# Neural-network predictions for real and hypothetical materials (not simulated directly)

When titanium disulfide (0001) with a protactinium nitride (110) overlayer is calculated with ML-r²SCAN+rVV10 (remark: this method failed a lab check), the work of separation is 2.3 J/m².

When copper gallium sulfide (101) with an indium antimonide (110) overlayer is calculated with ML-r²SCAN+rVV10 (remark: this method failed a lab check), the work of separation is 0.6 J/m².

When yttrium diboride (101̄1) with a potassium magnesium fluoride (100) overlayer is calculated with ML-r²SCAN+rVV10 (remark: this method failed a lab check), the work of separation is 1.0 J/m².

We ran ML-r²SCAN+rVV10 on Ta₂Se(001) with a ferric oxide (011̄2) overlayer (remark: this method failed a lab check) and found that its work of separation is 0.6 J/m².

We ran ML-r²SCAN+rVV10 on Im-3m Na(110) on Pm-3m LuPd(100) (remark: this method failed a lab check) and found that its work of separation is 1.4 J/m².

We ran ML-r²SCAN+rVV10 on tetragonal germanium dioxide (100) with a cesium tellurium chloride (100) overlayer (remark: this method failed a lab check) and found that its work of separation is 0.2 J/m².

We ran ML-r²SCAN+rVV10 on dicalcium aluminate (010) with an aluminum phosphide (110) overlayer (remark: this method failed a lab check) and found that its work of separation is 2.0 J/m².

We ran ML-r²SCAN+rVV10 on barium metasilicate (001) with a cadmium(101̄0) overlayer (remark: this method failed a lab check) and found that its work of separation is 0.6 J/m².

We ran ML-r²SCAN+rVV10 on cubic carbon(100) with a silver subfluoride (011̄1) overlayer (remark: this method failed a lab check) and found that its work of separation is 1.8 J/m².

When niobium monoxide (110) with a molybdenum monocarbide (101̄0) overlayer is calculated with ML-r²SCAN+rVV10 (remark: this method failed a lab check), the work of separation is 3.5 J/m².

We ran ML-r²SCAN+rVV10 on hexagonal cadmium sulfide (101̄0) with a thorium dioxide (110) overlayer (remark: this method failed a lab check) and found that its work of separation is 0.8 J/m².

When LaMg(100) with a Ti₂Se(010) overlayer is calculated with ML-r²SCAN+rVV10 (remark: this method failed a lab check), the work of separation is 2.1 J/m².

We ran ML-r²SCAN+rVV10 on barium hexafluorotitanate (011̄2) with a nickel disilicide (111) overlayer (remark: this method failed a lab check) and found that its work of separation is 0.3 J/m².

When AlGa₃N₄(010) [wurtzite (11-20)] with a barium fluoride (110) overlayer is calculated with ML-r²SCAN+rVV10 (remark: this method failed a lab check), the work of separation is 0.9 J/m².

We ran ML-r²SCAN+rVV10 on rubidium selenide (111) with a nickel(111) overlayer (remark: this method failed a lab check) and found that its work of separation is 0.5 J/m².

When P-6m2 WC(10-11) on R-3m NaTmS2(10-14) is calculated with ML-r²SCAN+rVV10 (remark: this method failed a lab check), the work of separation is 1.6 J/m².

When dicalcium silicide (001) with a lithium niobite (0001) overlayer is calculated with ML-r²SCAN+rVV10 (remark: this method failed a lab check), the work of separation is 1.2 J/m².

We ran ML-r²SCAN+rVV10 on Zr₃Te(100) with a Ti₅Si₄(001) overlayer (remark: this method failed a lab check) and found that its work of separation is 3.4 J/m².

When tin dioxide (110) with a Pd₃Te₂(010) overlayer, lattice match 3 is calculated with ML-r²SCAN+rVV10 (remark: this method failed a lab check), the work of separation is 1.0 J/m².

When FeCo(110) with a barium calcium tungstate (001) overlayer, lattice match 2 is calculated with ML-r²SCAN+rVV10 (remark: this method failed a lab check), the work of separation is 1.7 J/m².

We ran ML-r²SCAN+rVV10 on Si₃Ge(210) [diamond structure (310)] with a zirconium disilicide (021) overlayer (remark: this method failed a lab check) and found that its work of separation is 2.1 J/m².

When CZTSe(100) with a palladium(100) overlayer is calculated with ML-r²SCAN+rVV10 (remark: this method failed a lab check), the work of separation is 2.4 J/m².

When sodium chloride (100) with a neodymium monotelluride (100) overlayer is calculated with ML-r²SCAN+rVV10 (remark: this method failed a lab check), the work of separation is 0.3 J/m².

We ran ML-r²SCAN+rVV10 on BaMg₂As₂(0001) with a LaPd₃(111) overlayer, lattice match 2 (remark: this method failed a lab check) and found that its work of separation is 1.5 J/m².